Q: What does ML-r2SCAN give for AuRh5Ga4 (P4/mmm)?
A: The mean interband ε2 from 800 to 2500 nm is 30.

Q: What does ML-r2SCAN give for AlBiSb6 (P21/m, #11)?
A: The mean interband ε2 from 800 to 2500 nm is 41.

Task: estimate the ML-r²SCAN+rVV10 result for BaTbCdSb2 (Cmc21).
Answer: mean interband ε2 from 800 to 2500 nm 6

Task: estimate the ML-r2SCAN result for Ru2NiGa4 (I4/mmm).
Answer: mean interband ε2 from 800 to 2500 nm 32

Task: estimate the ML-r2SCAN result for BaCa3In3Ga2Sn2 (P-4m2).
Answer: mean interband ε2 from 800 to 2500 nm 33

Q: What does ML-r2SCAN give for ZnSn4 (I41/a)?
A: The mean interband ε2 from 800 to 2500 nm is 75.

Task: estimate the ML-r2SCAN result for Th5Sn4 (P63/mcm, #193).
Answer: mean interband ε2 from 800 to 2500 nm 35

Task: estimate the ML-r2SCAN result for Sc3NbRh4 (P4/mmm, #123).
Answer: mean interband ε2 from 800 to 2500 nm 42

Q: What does ML-r2SCAN give for Mg4Al8Co5H4Au (P1, #1)?
A: The mean interband ε2 from 800 to 2500 nm is 32.

Task: estimate the ML-r2SCAN result for CaHfAu2 (P4/mmm, #123).
Answer: mean interband ε2 from 800 to 2500 nm 27

Q: What does ML-r2SCAN give for V5Mo4Au (P4/mmm, #123)?
A: The mean interband ε2 from 800 to 2500 nm is 66.

Q: What does ML-r2SCAN give for Ba2Y3InGe2Pd (R-3m, #166)?
A: The mean interband ε2 from 800 to 2500 nm is 21.

Task: estimate the ML-r2SCAN result for ScTi4Se8 (R-3m, #166).
Answer: mean interband ε2 from 800 to 2500 nm 11

Q: What does ML-r2SCAN give for Ba8CaMg2 (Immm, #71)?
A: The mean interband ε2 from 800 to 2500 nm is 31.

Q: What does ML-r²SCAN+rVV10 give for Tl2V6CrAgS13 (P21/c, #14)?
A: The mean interband ε2 from 800 to 2500 nm is 7.

Task: estimate the ML-r2SCAN result for Fe5Ni5SbAs (R3m).
Answer: mean interband ε2 from 800 to 2500 nm 31

Q: What does ML-r2SCAN give for TiMnSn3 (Ima2, #46)?
A: The mean interband ε2 from 800 to 2500 nm is 48.

Task: estimate the ML-r2SCAN result for Sn2Au2Zn6Si3 (I4mm, #107).
Answer: mean interband ε2 from 800 to 2500 nm 42

Q: What does ML-r2SCAN give for Ta6NiGa2 (P-62m, #189)?
A: The mean interband ε2 from 800 to 2500 nm is 38.

Q: What does ML-r2SCAN give for SrIr2GaSn (P4/nmm)?
A: The mean interband ε2 from 800 to 2500 nm is 34.

Task: estimate the ML-r²SCAN+rVV10 result for Mg4Cu6Pt5 (P4/mmm, #123).
Answer: mean interband ε2 from 800 to 2500 nm 39

Q: What does ML-r²SCAN+rVV10 give for Sc3Zr2Sb3 (P63/mcm, #193)?
A: The mean interband ε2 from 800 to 2500 nm is 25.

Task: estimate the ML-r2SCAN result for Mg2Co3Ge (R-3m, #166).
Answer: mean interband ε2 from 800 to 2500 nm 40

Q: What does ML-r2SCAN give for Ti3TaC (Pm-3m)?
A: The mean interband ε2 from 800 to 2500 nm is 34.

Task: estimate the ML-r2SCAN result for ScInSn (I41/amd, #141).
Answer: mean interband ε2 from 800 to 2500 nm 47

Task: estimate the ML-r2SCAN result for P5Pt2Sn (I4/mmm, #139).
Answer: mean interband ε2 from 800 to 2500 nm 20

Q: What does ML-r2SCAN give for Y2Pt4Au3 (P-3, #147)?
A: The mean interband ε2 from 800 to 2500 nm is 40.

Task: estimate the ML-r2SCAN result for Sr15Ca2Mn7Ru14Au2 (P4/mbm, #127).
Answer: mean interband ε2 from 800 to 2500 nm 28

Q: What does ML-r2SCAN give for La6Ni7Sn2P5 (Pmn21, #31)?
A: The mean interband ε2 from 800 to 2500 nm is 26.

Task: estimate the ML-r2SCAN result for VNiRh4Ga2 (P4/mmm, #123).
Answer: mean interband ε2 from 800 to 2500 nm 38

Task: estimate the ML-r2SCAN result for Hf2ScTaAl4Ga4 (P-3m1).
Answer: mean interband ε2 from 800 to 2500 nm 36

Q: What does ML-r2SCAN give for NbFeSnZn (P4mm, #99)?
A: The mean interband ε2 from 800 to 2500 nm is 35.